Estimates from a network trained on simulations for real and hypothetical materials

ML-r²SCAN+U+rVV10 run on NaLiCo2Br2F5 (P1) finished: E(lowest non-FM order) − E(FM) = -10 meV per magnetic atom
ML-r²SCAN+rVV10 run on MnScTi4Te12 (P-31m) finished: E(lowest non-FM order) − E(FM) = 0 meV per magnetic atom